orthorhombic Ni$_{2}$Cu$_{6}$ZnLa$_{3}$ in Cmcm
functional: ML-r²SCAN
unscreened plasma frequency: 2.98 eV

rhombohedral Ag$_{9}$Rb$_{6}$Sb$_{10}$ in R3
functional: ML-r²SCAN
unscreened plasma frequency: 1.56 eV

Zr8CN2 in C2/m
functional: ML-r²SCAN
unscreened plasma frequency: 2.44 eV

monoclinic Au$_{4}$Pd$_{3}$Fe$_{2}$ in C2/m
functional: ML-r²SCAN
unscreened plasma frequency: 4.96 eV